| crystal | theory | predicted second layer's gap [eV] |
|---|---|---|
| interface of Si₀.₂₅Ge₀.₆₅₆₂₅Sn₀.₀₉₃₇₅ with In₀.₇₅Ga₀.₂₅As₀.₁₂₅P₀.₈₇₅, coherently strained to (001)-oriented InP | ML-HSE06+SOC | 1.26 |
| interface of In₀.₁₈₇₅Ga₀.₈₁₂₅As₀.₂₅Sb₀.₇₅ with AlSb₀.₇₅As₀.₂₅, coherently strained to (001)-oriented Al₀.₆₂₅Ga₀.₃₇₅P | ML-HSE06+SOC | 0.639 |
| GaAs0.5Sb0.5/In0.4375Al0.5625As0.3125P0.1875Sb0.5 on InP(110) | ML-HSE06+SOC | 1.18 |
| In0.4375Ga0.5625As0.0625P0.9375/Al0.125Ga0.875As0.875P0.125 on GaAs0.375P0.625(001) | ML-HSE06+SOC | 1.70 |
| Al0.0625Ga0.9375As0.5Sb0.5/Hg0.125Mg0.875S0.25Se0.4375Te0.3125 on ZnTe(001) | ML-HSE06+SOC | 2.23 |
| interface of GaSb₀.₅₆₂₅As₀.₄₃₇₅ with Al₀.₂₅Ga₀.₇₅As₀.₅Sb₀.₅, coherently strained to (001)-oriented GaSb | ML-HSE06+SOC | 0.585 |
| Si0.5625Ge0.4375/Si0.75Ge0.125Sn0.125 on Si0.25Ge0.75(001) | ML-HSE06+SOC | 0.80 |
| interface of In₀.₁₂₅Ga₀.₈₇₅As₀.₈₇₅P₀.₁₂₅ with GaAs, coherently strained to (001)-oriented GaAs | ML-HSE06+SOC | 1.30 |
| In0.875Al0.125Sb/InSb on AlAs0.3125Sb0.6875(001) | ML-HSE06+SOC | 0.129 |
| interface of ZnTe₀.₄₃₇₅Se₀.₅₆₂₅ with Al₀.₇₅Ga₀.₂₅As₀.₅Sb₀.₅, coherently strained to (001)-oriented InP | ML-HSE06+SOC | 1.58 |
| interface of Ga₀.₄₃₇₅Al₀.₅₆₂₅Sb with InP₀.₀₆₂₅As₀.₉₃₇₅, coherently strained to (001)-oriented GaSb | ML-HSE06+SOC | 0.290 |
| In0.25Ga0.75As/In0.6875Ga0.3125As0.3125P0.6875 on GaAs(001) | ML-HSE06+SOC | 1.27 |
| interface of In₀.₂₅Ga₀.₇₅As₀.₃₁₂₅Sb₀.₆₈₇₅ with CdTe₀.₀₆₂₅S₀.₉₃₇₅, coherently strained to (001)-oriented GaSb | ML-HSE06+SOC | 1.61 |
| interface of Ga₀.₀₆₂₅In₀.₉₃₇₅As with AlSb₀.₇₅As₀.₂₅, coherently strained to (110)-oriented Hg₀.₅Zn₀.₅Te | ML-HSE06+SOC | 1.08 |
| interface of Sn₀.₁₂₅Ge₀.₈₇₅ with InAs, coherently strained to (001)-oriented Ge | ML-HSE06+SOC | 0.384 |
| interface of Ge₀.₇₅Si₀.₂₅ with Ga₀.₆₂₅Al₀.₃₇₅As, coherently strained to (001)-oriented InP | ML-HSE06+SOC | 1.21 |